Surrogate-model predictions

* cubic SrTl(111) deposited on trigonal GaAsO4(0001): ML-estimated r²SCAN+rVV10 (remark: this method failed a lab check: work of separation) W_sep 2.49 J m-2